# Output of a DFT surrogate (not first-principles results)

With ML-HSE06, we obtain for tetragonal Fr$_9$Na$_3$Mn$_4$H$_{24}$ in No. 129 a predicted band-gap energy of 1.3 eV.
With ML-r2SCAN+rVV10, we obtain for ML GaTe on a NbS$_2$ electrode a work of separation without relaxation of 0.3 J m-2.
With ML-r²SCAN, we obtain for largely disordered Sc$_3$Os on ZrO$_2$ (remark: a learned potential made the glass) an ideal work of separation with unrelaxed surfaces of 5.0 J m-2.
Calculations on amorphous Al$_{0.83}$W$_{0.17}$O$_{1.75}$ with ML-r2SCAN with HSE06's shift (remark: a learned potential made the glass; this method failed a lab check) yield a predicted Tauc optical gap of 4.3 eV.
Calculations on a Zr$_3$In contact on AlGaAs$_2$(001) with ML-r²SCAN yield an interface energy of -0.3 J m-2.
Calculations on tetragonal ScAu$_2$ in No. 139 with ML-PBEsol + spin-orbit coupling yield a resistivity ρ at 300 K of 11 uOhm cm.
Calculations on Fm-3m KCl(100) on P41212 SiO2(101) with ML-r2SCAN+rVV10 (remark: this method failed a lab check) yield a W$_{sep}$ of 1.0 J m-2.
With ML-G0W0 with spin-orbit coupling, we obtain for Cd3BeO4 in Pmn21 a predicted band-gap energy of 2.0 eV.